These calculated values have been blurred a little, so none is exact

The Nb_Hf-V_Hf pair in baddeleyite-type HfO2 was studied in approximate HSE06 (remark: the host may rearrange around Nb_Hf–v_Hf(+1); Nb_Hf–v_Hf can rearrange into a lower defect), where its thermodynamic +1/-3 level above the valence band equals 1.63 eV.
Within approximate HSE06, a single Cl atom replacing O in the first coordination shell of an empty Al lattice site in alpha-Al2O3 (R-3c) (remark: Cl_O–v_Al can rearrange into a lower defect) is found to have a position of the -1/-2 level above the VBM of 1.88 eV.